Estimated by a model fitted to DFT

Formula & Symmetry & System & Method & Result \\
\hline
monoclinic HfO2 & - & one Si atom in place of a host O atom in the first coordination shell of the Fe_i defect & ML-HSE06 & binding energy when E_F lies at the conduction band's bottom 0.42 eV \\
ZrO2 & P42/nmc & migration of interstitial palladium, tetragonal, charge +2 & ML-estimated r2SCAN & migration enthalpy 2.23 eV \\
wurtzite AlN & P63mc & nearest-neighbour configuration of Nb substituting for Al and a single Cd atom replacing Al & ML-predicted HSE06 & Fermi-level-dependent binding energy at the valence band's top 0.07 eV \\
4H-SiC & - & vacant C site paired with a single As atom replacing C at nearest-neighbour distance & estimated HSE06 & binding energy at E_F = the conduction band's bottom 2.11 eV \\
diamond cubic Si & - & scandium substituting for silicon next to a copper atom at an interstitial site & ML-predicted HSE06 & reaction energy gain for Sc_Si(0) + Cu_i(+1) → Sc_Si–Cu_i(+1) 0.65 eV \\